Estimates for ideal, clean interfaces

compound & theory & work of separation [J/m^2] \\
\hline
Fm-3m Pd(100) on Fd-3m HfMo2(100) & ML-estimated r2SCAN+rVV10 & 5.33 \\
P63/mmc Nb2AlC(0001) on R-3c Zr3O(10-11) & ML-estimated r2SCAN+rVV10 & 3.4 \\
CuMnAs(100) (P4/nmm)/YSi$_2$(103) (I4$_1$/amd) & ML-estimated r2SCAN+rVV10 & 2 \\
Pmc21 ScAlN2(100) [wurtzite (11-20)] on Pnma SnS(100) & ML-estimated r2SCAN+rVV10 & 1.1 \\
Cmcm ZrGe2(001) on Pmmn RuB2(100) & ML-estimated r2SCAN+rVV10 & 2.61 \\
YAg(110) (Pm$\bar{3}$m)/VH$_2$(111) (Fm$\bar{3}$m) & ML-estimated r2SCAN+rVV10 & 2.08 \\
I41/amd WB(112) on Fd-3m LiGa(100) & ML-estimated r2SCAN+rVV10 & 2.71 \\
GeTe(11$\bar{2}$0) (R3m)/CdCN$_2$(01$\bar{1}$2) (R$\bar{3}$m) & ML-estimated r2SCAN+rVV10 & 0.45 \\